A fitted model's guesses for possibly hypothetical materials

With ML-RPBE, we obtain for Ca6Sn5 (100) in C2/m an adsorption energy of CO by RPBE of -0.60 eV.
Calculations on Y2CSe (10-10) in P63/mmc with an ML model of the study of adsorption in HSE06+D4 (starting from r2SCAN's structures) yield an adsorption energy of H by HSE06+D4 of -0.89 eV.
Calculations on Mg2Ni3Ge (0001) in R-3m with an ML model of the study of adsorption in HSE06 (starting from r2SCAN's structures) yield an adsorption energy of Cl by HSE06 of -1.76 eV.
Calculations on Ti4In3 (0001) in P6/mmm with an ML model of the study of adsorption in HSE06 (starting from r2SCAN's structures) yield an adsorption energy of O by HSE06 of -2.98 eV.
With ML-r²SCAN, we obtain for the (11-20) surface of PdGe in P63/mmc an adsorption energy of OOH by r2SCAN of 3.28 eV.
Calculations on LuPdGa (101) in Pnma with an ML model of the study of adsorption in HSE06 (starting from r2SCAN's structures) yield an adsorption energy of H by HSE06 of -0.61 eV.
With an ML model of the study of adsorption in HSE06+D4 (starting from r2SCAN's structures), we obtain for Sc3Pd12In (102) in P4/mmm an adsorption energy of H2O by HSE06+D4 of -0.95 eV.
Calculations on the (110) surface of Y5AlSi2 in I4/mcm with an ML model of the study of adsorption in HSE06 (starting from r2SCAN's structures) yield an adsorption energy of OH by HSE06 of -2.74 eV.
Calculations on the (011) surface of SnZrO4 in Pmma with ML-RPBE yield an adsorption energy of C by RPBE of 4.16 eV.
With ML-RPBE, we obtain for the (10-12) surface of Zr5InPb3 in P63/mcm an adsorption energy of N by RPBE of -2.31 eV.
With ML-BEEF-vdW, on RPBE's structures, we obtain for the (201) surface of Ca5Al2As6 in Pbam an adsorption energy of CO by BEEF-vdW of -0.59 eV.
Calculations on NbCuGa (110) in I4/mmm with an ML model of the study of adsorption in HSE06+D4 (starting from r2SCAN's structures) yield an adsorption energy of O by HSE06+D4 of -1.31 eV.
Calculations on the (112) surface of PtO (platinous oxide) in P42/m with an ML model of the study of adsorption in HSE06+D4 (starting from r2SCAN's structures) yield an adsorption energy of N by HSE06+D4 of 0.54 eV.
With an ML model of the study of adsorption in HSE06 (starting from r2SCAN's structures), we obtain for BeRh2Bi (110) in Fm-3m an adsorption energy of CO by HSE06 of -1.69 eV.
With ML-RPBE, we obtain for Ta3VB8 (11-20) in P6/mmm an adsorption energy of O by RPBE of -1.32 eV.
With ML-r²SCAN, we obtain for VNiSi (210) in Pnma an adsorption energy of NH3 by r2SCAN of -1.23 eV.
Calculations on BiCdTe (100) in P213 with ML-RPBE yield an adsorption energy of C by RPBE of 4.68 eV.
With ML-RPBE, we obtain for Na2ZnSnS4 (010) in Pc an adsorption energy of S by RPBE of 0.75 eV.
With an ML model of the study of adsorption in HSE06+D4 (starting from r2SCAN's structures), we obtain for MnCoNiSn (001) in I-4m2 an adsorption energy of H by HSE06+D4 of -0.46 eV.
Calculations on Tl2AsSe (0001) in R-3m with ML-RPBE yield an adsorption energy of O by RPBE of 1.55 eV.
With ML-RPBE, we obtain for BiSi2 (01-11) in P-3m1 an adsorption energy of NH2 by RPBE of -0.38 eV.
Calculations on the (100) surface of Mg2Sn2AsP3 in C2 with an ML model of the study of adsorption in HSE06 (starting from r2SCAN's structures) yield an adsorption energy of O by HSE06 of -0.22 eV.
With ML-RPBE, we obtain for NiAl2Se (0001) in R-3m an adsorption energy of N by RPBE of 1.76 eV.
With ML-r²SCAN, we obtain for the (20-1) surface of Ca2ScSbO6 in C2/m an adsorption energy of CO by r2SCAN of -0.82 eV.